Estimated by a model fitted to DFT

| Compound | Theory | Remark | Work of separation W_sep [J/m²] |
|---|---|---|---|
| orthorhombic Cu3Al(021) on SiO2(101) [P4_12_12] | ML-predicted r2SCAN+rVV10 | this method failed a lab check: work of separation | 2.09 |
| orthorhombic BaMgF4(010) on tetragonal CdSnP2(110) | ML-predicted r2SCAN+rVV10 | - | 0.57 |
| Pnma Nb2C(201) on P63/mcm Hf5Ge3(10-11) | ML-predicted r2SCAN+rVV10 | - | 4.11 |
| orthorhombic Zr3AlN(010) on tetragonal Ti2N(110) | ML-predicted r2SCAN+rVV10 | - | 3.58 |
| TaN(10-10) [P-62m] on tetragonal TbPO4(110) | ML-predicted r2SCAN+rVV10 | this method failed a lab check: work of separation | 2.24 |
| cubic Pd3Sn(100) on monoclinic Sr2Ru3O10(10-1) | ML-predicted r2SCAN+rVV10 | - | 1.96 |
| RuAl(110)/brookite-structured TiO2(110) | ML-predicted r2SCAN+rVV10 | this method failed a lab check: a work of adhesion's change between two substrates | 1.26 |
| Pm-3m BaNbO3(110) on R-3m SrCN2(11-20) | ML-predicted r2SCAN+rVV10 | this method failed a lab check: work of separation | 1.22 |
| Pm-3m LaPd3(100) on Cmcm TiSi2(001) | ML-predicted r2SCAN+rVV10 | - | 3.74 |
| Mg(0001)/brookite-structured TiO2(001) | ML-predicted r2SCAN+rVV10 | this method failed a lab check: a work of adhesion's change between two substrates | 1.39 |
| orthorhombic CaAg(111) on cubic Ar(100) | ML-predicted r2SCAN+rVV10 | this method failed a lab check: work of separation | 0.13 |
| trigonal CdAs2O6(10-12) on cubic Rb2SnCl6(100) | ML-predicted r2SCAN+rVV10 | - | 0.39 |